Formula  Symmetry  Theory  Result
Ba$_{2}$CaScPt$_{12}$  P2/c  ML-r2SCAN  interband contribution to ε$_{2}$ at 0.75 eV 44.9
Na$_{9}$Si$_{14}$SnBi$_{7}$S$_{45}$  Amm2  ML-r2SCAN  crystal binding energy relative to isolated atoms 3.86 eV per atom
Na$_{4}$CdO$_{3}$  I$\bar{4}$m2  ML-r2SCAN+rVV10 and r2SCAN  polaron mass for holes 13.3 mₑ
LaYb7Si8  Pnma  ML-r2SCAN  bulk modulus of elasticity 66 GPa